Surrogate-model predictions

Ni2Si(210)/Ta(110) interface by surrogate r²SCAN+rVV10 (remark: this method has passed no lab check, and failed one on pairs that react) → W_sep 4.76 J/m^2
LiBr(100) deposited on Ba2ZrS4(001) by surrogate r²SCAN+rVV10 → W_sep 0.37 J/m^2
Ni3Sn4(20-1) deposited on MgCl2(0001) by surrogate r²SCAN+rVV10 (remark: this method failed a lab check: work of separation) → W_sep 0.24 J/m^2
SrZnO2(001) deposited on BaPdS2(010) by surrogate r²SCAN+rVV10 → W_sep 1.19 J/m^2
P63/mmc Dy(10-10) on Pnma SrRuO3(010) by surrogate r²SCAN+rVV10 → W_sep 5.12 J/m^2
RuB2(110) deposited on MoC(11-20) by surrogate r²SCAN+rVV10 → W_sep 4.33 J/m^2
I4/mmm KAgO(110) on R3m Sb2TeSe2(0001) by surrogate r²SCAN+rVV10 → W_sep 0.34 J/m^2
Nb2Se3(10-1) deposited on Ba3MgNb2O9(11-20) by surrogate r²SCAN+rVV10 (remark: this method failed a lab check: work of separation) → W_sep 0.94 J/m^2
CoB(001) deposited on LuMg(100) by surrogate r²SCAN+rVV10 → W_sep 4.06 J/m^2
ZrH2(101) deposited on cubic ZrO2(110) by surrogate r²SCAN+rVV10 (remark: this method failed a lab check: work of separation) → W_sep 1.49 J/m^2
Rh(111) on TaN(11−20) (ε-TaN structure) by surrogate r²SCAN+rVV10 (remark: this method has passed no lab check, and failed one on pairs that react) → W_sep 2.95 J/m^2
ScTe(10-10) deposited on YB4(100) by surrogate r²SCAN+rVV10 → W_sep 1.06 J/m^2
P6/mmm YbSi2(11-21) on P-3m1 ZrTe2(0001) by surrogate r²SCAN+rVV10 → W_sep 0.87 J/m^2
Cmcm SrSn(111) on P63/mmc Mo2GaC(0001) by surrogate r²SCAN+rVV10 → W_sep 2.67 J/m^2
RuAl(110) deposited on GaGeTe(0001) by surrogate r²SCAN+rVV10 (remark: this method failed a lab check: work of separation) → W_sep 1.04 J/m^2
VB2(10-11) deposited on Pt2Si3(10-10) by surrogate r²SCAN+rVV10 → W_sep 2.28 J/m^2